According to ML-DFT-r2SCAN, GdNbO4 in C2/c (at 300 K) has an isotope-pure lattice thermal conductivity (LTC) of 4.5 W m⁻¹ K⁻¹.

According to ML-DFT-r2SCAN, Ge(001) contacted by Hf₂Au has an areal energy density of the interface of 0.35 J/m².

According to ML-r2SCAN with HSE06's shift, amorphous 69TiO₂·22SiO₂·9SrO (remark: a learned potential made the glass; this method failed a lab check) has an estimated Tauc bandgap Eg of 4.23 eV.

At the ML-r2SCAN+rVV10 level, Fm-3m PbS(100) on P63/mmc Lu(0001) (remark: this method failed a lab check) shows a work of separation of 2.65 J/m².

According to ML-DFT-r2SCAN, Ca2MnIrF10 in Fd-3 has a bulk modulus B0 of 75 GPa.

At the ML-r2SCAN+rVV10 level, monoclinic C₂H₆N₂O₂ in P2₁/c (remark: without LO-TO splitting) shows a highest-frequency Γ mode without LO–TO splitting of 3462 cm⁻¹.

According to ML-r2SCAN+rVV10 with HSE06 band edges, a film of orthorhombic WP₂(010) on hexagonal Sr₃GaN₃(0001) (remark: this method failed a lab check) has a Schottky barrier Φn of -0.29 eV.

At the ML-DFT-r2SCAN level, V2RuGa in Immm shows an E_f of -0.35 eV/atom.